Machine-learning estimates, not calculations

Migration of the W interstitial in gallium mononitride (q=+1) was studied in ML-predicted DFT-r2SCAN, where its migration barrier equals 1.24 eV.
Within ML-estimated DFT-HSE06, migration of the Re_Zn–v_Zn pair in zinc telluride (q=-2) is found to have a migration barrier of 1.65 eV.
Within estimated DFT-r2SCAN, Se migration by the vacancy mechanism in TaN (P-6m2) (WC-type, on N's site, paired with a vacancy of N) is found to have a migration barrier of 5.18 eV.
Migration of the vanadium interstitial in zinc blende ZnS (q=+2) was studied in surrogate DFT-r2SCAN, where its migration barrier equals 1.18 eV.
Migration of the W interstitial in rutile germanium(IV) oxide (q=+1) was studied in surrogate DFT-r2SCAN, where its migration barrier equals 1.65 eV.
Migration of the Ar interstitial in aluminium arsenide (q=0) was studied in ML-DFT-HSE06, where its migration barrier equals 1.19 eV.
Within estimated DFT-r2SCAN, migration of the As interstitial in tetragonal strontium titanium trioxide (q=-1) is found to have a migration barrier of 1.12 eV.
Migration of the Re interstitial in ordered crystalline indium gallium zinc oxide (q=+2) was studied in ML-estimated DFT-r2SCAN, where its migration barrier equals 1.03 eV.
Migration of the S interstitial in bixbyite yttrium sesquioxide (q=+2) was studied in ML-predicted DFT-r2SCAN, where its migration barrier equals 1.61 eV.
Vanadium migration by the interstitial mechanism in HfSiO4 (I41/amd) (zircon-type, charge +5) was studied in ML-DFT-HSE06, where its migration barrier equals 1.16 eV.
Migration of the C interstitial in θ-aluminum(III) oxide (q=+2) was studied in ML-predicted DFT-HSE06, where its migration barrier equals 1.43 eV.
Migration of the Sb_C–v_C pair in diamond-cubic carbon (q=0) was studied in surrogate DFT-HSE06, where its migration barrier equals 10.14 eV.
Within ML-DFT-r2SCAN, migration of the Ge interstitial in cadmium(II) telluride (q=0) is found to have a migration barrier of 0.51 eV.
Migration of the Hf interstitial in 4H-carborundum (q=+2) was studied in ML-DFT-r2SCAN, where its migration barrier equals 2.1 eV.
Migration of the Pt interstitial in aluminium nitride (q=+1) was studied in ML-predicted DFT-r2SCAN, where its migration barrier equals 1.13 eV.
Migration of the Cr interstitial in germanium (q=0) was studied in ML-estimated DFT-HSE06, where its migration barrier equals 0.55 eV.